These calculated values have been blurred a little, so none is exact

TiO2, Cl interstitial in charge state -1, anatase / approximate r2SCAN / energy barrier for diffusion (excluding formation) (within the (0 0 1) plane): 1.24 eV
Al2O3 [C2/m], F migration by the vacancy mechanism, θ-phase, on O's site, paired with a vacancy of O, charge +3 / approximate HSE06 (remark: The guest and the vacancy have formal charges of one sign, so they may repel, and be kept together only by the definition) / migration energy (along [0 1 0]): 1.4 eV